Fe6ZnP (space group Fm-3m)
functional: ML-DFT (r2SCAN)
modulus of elasticity in shear: 63 GPa

Na2Mg2Se3 (space group C2/m, monoclinic)
functional: ML-hybrid DFT (HSE06)
estimated VBM–CBM gap: 2.93 eV